Estimates for ideal, clean interfaces

{"formula": "orthorhombic yttrium monosilicide (010) on an orthorhombic LaAsTe(001) substrate", "xc": "ML-r2SCAN+rVV10", "remark": "this method failed a lab check: work of separation", "W_sep [J m-2]": 1.43}
{"formula": "Pnma Cr3C2(100) on R-3c LaCuO3(01-12)", "xc": "ML-r2SCAN+rVV10", "W_sep [J m-2]": 6.06}
{"formula": "perovskite Ti3AlN(100) on a hexagonal beryllium(0001) substrate", "xc": "ML-r2SCAN+rVV10", "W_sep [J m-2]": 2.9}
{"formula": "cubic TbHg(100) on a tetragonal barium molybdate (001) substrate", "xc": "ML-r2SCAN+rVV10", "remark": "this method failed a lab check: work of separation", "W_sep [J m-2]": 1.72}
{"formula": "P63/mmc Cd(0001) on 6H SiC(0001)B", "xc": "ML-r2SCAN+rVV10", "remark": "this method failed a lab check: work of separation", "W_sep [J m-2]": 2.15}
{"formula": "hexagonal hafnium(0001) on a cubic lanthanum tristannide (110) substrate", "xc": "ML-r2SCAN+rVV10", "W_sep [J m-2]": 2.69}
{"formula": "hexagonal hafnium(10-10) on a hexagonal Nb3S4(10-10) substrate", "xc": "ML-r2SCAN+rVV10", "W_sep [J m-2]": 2.48}
{"formula": "Pm-3m LaPb3(100) on P63/mmc Mg(10-11)", "xc": "ML-r2SCAN+rVV10", "W_sep [J m-2]": 1.24}
{"formula": "Ga-terminated Ti2GaC(0001) (211 MAX type)–thallium(0001) interface", "xc": "ML-r2SCAN+rVV10", "remark": "this method has passed no lab check, and failed one on pairs that react", "W_sep [J m-2]": 1.15}
{"formula": "body-centered cubic sodium(100) on a cubic lithium iodide (100) substrate", "xc": "ML-r2SCAN+rVV10", "remark": "this method failed a lab check: work of separation", "W_sep [J m-2]": 0.28}
{"formula": "dimolybdenum nitride (101) (anti-anatase type)–iridium(111) interface", "xc": "ML-r2SCAN+rVV10", "remark": "this method has passed no lab check, and failed one on pairs that react", "W_sep [J m-2]": 4.09}
{"formula": "tetragonal zinc gallium telluride (001) on a hexagonal InGaO3(11-20) substrate", "xc": "ML-r2SCAN+rVV10", "W_sep [J m-2]": 1.28}